Approximate values from a learned model for possibly hypothetical materials.

When the (211) surface of CaAl2 [Fd-3m] is calculated with ML-r²SCAN, the surface energy is 1.03 J/m².
We ran ML-r2SCAN with HSE06 band edges on the H interstitial in BaSi6N8 [Imm2, orthorhombic] (at the chemical potential limit most favorable to the defect) (remark: further charges may be stable) and found that its formation energy with Fermi level in mid gap is 1.28 eV.
When K3Li2AlGe2Te8 [C2, monoclinic] is calculated with ML-HSE, the predicted band gap is 1.55 eV.
We ran ML-r²SCAN on W16Mo15Sb [Immm] and found that its energy of formation is 0.06 eV per atom.
When W49B33P18 glass is calculated with ML-r²SCAN (remark: a learned potential made the glass; the modulus is about 15% above a fully relaxed glass's), the Young's modulus is 251 GPa.
We ran ML-r2SCAN+rVV10 with HSE06 band edges on Ag(111) on GeO2(101) (rutile structure) and found that its electron barrier is 0.47 eV.
When Si0.7Mg0.24B0.06O1.368N0.241 glass is calculated with ML-r2SCAN+rVV10 (remark: a learned potential made the glass), the formation energy is -2.62 eV/atom.
We ran ML-HSE on antisite Al on the Ti sublattice in ZnAl2TiN4 [I-42m, tetragonal] (remark: further charges may be stable) and found that its transition level above valence band (0/-1) is 0.58 eV.
When a (121) slab of SrSnO3 (strontium stannate) [Pnma, orthorhombic] is calculated with an ML model of the study of adsorption in HSE06+D4 (starting from r2SCAN's structures), the adsorption energy of H by HSE06+D4 is -0.92 eV.
When the (001) surface of Sr3Ti2O7 [I4/mmm] (from the bulk band edges) is calculated with ML-HSE, the ionization potential is 4.69 eV.
When CaLaNiTaO6 (110) [P21, monoclinic] is calculated with ML-r²SCAN, the surface energy is 1.35 J/m².
We ran an ML model of the study of adsorption in HSE06 (starting from r2SCAN's structures) on Mn3TlC (100) [Pm-3m, cubic] and found that its adsorption energy of H by HSE06 is -0.44 eV.
When NpPd2Si2 (110) [I4/mmm, tetragonal] is calculated with ML-r²SCAN, the surface energy is 1.53 J/m².
When vacancy-mediated Mg self-diffusion in Mg3Ga2Si2 [Immm, orthorhombic] (path: the easiest) is calculated with ML-r2SCAN on a learned potential's paths, the migration barrier is 0.60 eV.
When Ba2SrTiIr2O9 [P63/mmc, hexagonal] is calculated with ML-r²SCAN, the bulk modulus is 163 GPa.
When Na3GdCl6 (011) [P21/c, monoclinic] (from the bulk band edges) is calculated with ML-HSE, the ionization potential is 8.37 eV.
We ran ML-r2SCAN+U on Li8Mn3Ge4O15 [Cm, monoclinic] and found that its mean electron mass is 0.48 electron masses.
When the Tc impurity in W at T = 500 K is calculated with ML-r²SCAN, the free energy of segregation to grain boundaries is -0.65 eV.
When Ca3Os4Si13 [Pm-3n, cubic] is calculated with ML-r²SCAN, the bulk modulus is 141 GPa.
When the YVO4(100) (I41/amd)/AgLaOS(001) (P4/nmm) interface is calculated with ML-r2SCAN+rVV10 (remark: this method failed a lab check), the work of separation is 0.65 J/m².
When CrInSF2 [P4/mmm, tetragonal] is calculated with ML-HSE, the predicted band gap is 0.00 eV.
When CaBe8N6 [Cmc21] is calculated with ML-r²SCAN, the mean electron mass is 0.64 electron masses.
When La5ZnCl4 [I4/m] is calculated with ML-r2SCAN+rVV10, the plasma frequency is 2.33 eV.
We ran ML-r2SCAN with HSE06 band edges on Zr2Ni on top of GaAs(001) (remark: this method failed a lab check) and found that its electron barrier is 0.53 eV.